Values estimated by a neural network for known or invented materials (not simulated directly)

1. LiTlZn2O4 (Pmn2_1, orthorhombic): ML-r2SCAN+rVV10 shifted to the HSE06 gap long-wavelength refractive index 2.12
2. Mg16Ta4Cr5Ni15 (Imma, orthorhombic): ML-r2SCAN meta-GGA absorptive part of the interband relative permittivity at 1 eV 46.1
3. Mg4Zr2Ni7Bi5Au2 (P4/mmm, tetragonal): ML-r2SCAN meta-GGA hyperbolic bandwidth 0.000 eV
4. Cs2BaZnAs2O8 (Pna2_1, orthorhombic): ML-HSE06 hybrid DFT reflectivity below the band gap 0.0618